Within ML-r2SCAN, amorphous Al$_{2}$O$_{3}$-Ta$_{2}$O$_{5}$ (47 mol% Ta$_{2}$O$_{5}$, balance Al$_{2}$O$_{3}$) (remark: a learned potential made the glass) is found to have a predicted gap with tail states of 3.78 eV.

MoTe$_{2}$ monolayer in contact with Sn(100) was studied in ML-r²SCAN+rVV10, where its unrelaxed work of separation equals 0.42 J/m².

Within ML-r²SCAN+rVV10, amorphous In$_{41}$Ti$_{26}$Ge$_{20}$Te$_{13}$ (remark: a learned potential made the glass) is found to have a Young's modulus of 55 GPa.

Within ML-r2SCAN, the Pt-Rh-Au compound PtRh$_{6}$Au (#123) is found to have a predicted band gap of 0.00 eV.

Within ML-r2SCAN, the (111) surface of Ga2AsP (P-4m2) is found to have a surface energy of 0.91 J/m2.

AlTeO$_{3}$F (#14) was studied in ML-r2SCAN, where its static permittivity equals 9.9.

amorphous Sc$_{0.74}$Ba$_{0.26}$O$_{0.42}$N$_{0.63}$ was studied in ML-r²SCAN+rVV10 (remark: a learned potential made the glass), where its formation energy equals -2.34 eV/atom.

a-ZrO$_{2}$ covered by Al$_{3}$Zr was studied in ML-r2SCAN (remark: a learned potential made the glass), where its unrelaxed work of separation equals 2.10 J/m².

V$_{2}$BeRbCs$_{3}$FrBr$_{13}$ (#11) was studied in ML-r²SCAN+U+rVV10, where its energy of formation equals -1.59 eV/atom.

A neutral vacant nitrogen site in yttrium zirconium nitride Y$_{2}$Zr$_{2}$N$_{3}$ (#12) (under nitrogen-rich conditions) was studied in ML-r2SCAN, where its defect formation energy equals 4.45 eV.

Within ML-r2SCAN, the Ba/GaAs(001) interface is found to have an interface energy of -2.39 J/m².

the Ir/ZnO(10$\bar{1}$0) interface was studied in ML-r2SCAN, where its interface energy equals 2.59 J/m².